Q: What does ML-r²SCAN+rVV10 give for amorphous Bi52La25Co23 oxide (remark: a learned potential made the glass)?
A: The ΔE_f is -1.97 eV per atom.

Q: What does ML-r²SCAN+rVV10 give for non-crystalline Sn–Zn–Se–S (6 at.% Sn, 6 at.% Zn, 25 at.% Se and 63 at.% S) (remark: a learned potential made the glass)?
A: The ΔE_f is -0.03 eV per atom.